Estimates from a network trained on simulations (not calculations):

- UB<sub>6</sub>O<sub>12</sub> (#148), O-site vacancy (VO): ML-DD-RSH-CAM (remark: further charges may be stable) E(0/−) - E<sub>VBM</sub> 6.15 eV
- Pd(001) bonded to CaO(001) (rock salt type): ML-r2SCAN+rVV10 with HSE06 band edges electron Schottky barrier 3.09 eV